rhombohedral CrI₃(0001)/cubic Si(111) junction, fit 3 by ML-r2SCAN+rVV10 with HSE06 band edges → valence band offset (CrI₃ relative to Si) -0.56 eV